{"formula": "Ba₄Cl₁₀Mg", "sg": "I4/m", "case": "at T = 300 K", "xc": "ML-r2SCAN meta-GGA", "thermal diffusivity of the lattice [mm²/s]": 0.62}
{"formula": "TiMo", "sg": "Pmma", "xc": "ML-r2SCAN meta-GGA", "cohesive energy E_c including the spin-orbit interaction [eV/atom]": 5.18}
{"formula": "PPtRbS₄", "sg": "I4/mcm", "xc": "ML-r2SCAN + spin-orbit coupling", "VB spin splitting [meV]": 0.00}
{"formula": "IrO₄Ti", "sg": "P2/c", "xc": "ML-r2SCAN + spin-orbit coupling", "magnitude of the conduction-band spin splitting [meV]": 0.0}
{"formula": "C₁₁H₅AuBr₂F₅P", "sg": "P-1", "xc": "ML-r2SCAN+rVV10", "predicted band gap with SOC [eV]": 3.20}
{"formula": "La₃Lu₁₂Zr", "sg": "P4/mmm", "xc": "ML-r2SCAN meta-GGA", "imaginary part of the interband dielectric function at 3 eV": 10.1}
{"formula": "In₀.₉₃₇₅Al₀.₀₆₂₅As₀.₈₇₅Sb₀.₁₂₅/InAs₀.₄₃₇₅P₀.₅₆₂₅ interface (substrate: InP(001))", "xc": "ML-HSE06 + spin-orbit coupling", "predicted E_g(In₀.₉₃₇₅Al₀.₀₆₂₅As₀.₈₇₅Sb₀.₁₂₅) [eV]": 0.267}
{"formula": "Au₁₀Co₉In₈Pd", "sg": "P-3m1", "xc": "ML-r2SCAN meta-GGA", "elastic constant C12 [GPa]": 105}
{"formula": "Co₂Pb₂Sn", "sg": "Pmmn", "xc": "ML-r2SCAN meta-GGA", "transverse speed of sound [km s⁻¹]": 1.78}
{"formula": "Ca4P2Te", "sg": "Fd-3m", "xc": "ML-r2SCAN + spin-orbit coupling", "valence-band spin-splitting coefficient α [eV Å]": 0.0000}
{"formula": "Al₄NbV", "sg": "F-43m", "xc": "ML-r2SCAN meta-GGA", "inverse volume compressibility [GPa]": 133}
{"formula": "Nb₃O₁₄PSr₄", "sg": "C222₁", "case": "neutral missing O atom (V_O)", "xc": "ML-r2SCAN meta-GGA", "change in net magnetic moment per vacancy [μB]": 0.002}
{"formula": "C₁₂H₆N₂O₄Sr", "sg": "Pmn2₁", "xc": "ML-r2SCAN + spin-orbit coupling", "bandgap (r2SCAN, SOC included) [eV]": 2.81}
{"formula": "BiSe₃Y", "sg": "P2₁/m", "case": "Zr on the Y site (Zr_Y)", "xc": "ML-HSE06 hybrid DFT", "remark": "further charges may be stable", "(0/1+) charge transition level below the CBM [eV]": 0.17}
{"formula": "Al₄Be₄Ir₆Sc₁₃", "sg": "Cmc2₁", "xc": "ML-r2SCAN meta-GGA", "unscreened intraband plasma energy [eV]": 1.71}
{"formula": "La2ScCa3Ge4", "sg": "P-4m2", "xc": "ML-r2SCAN meta-GGA", "imaginary part of the interband dielectric function at 1.25 eV": 13.5}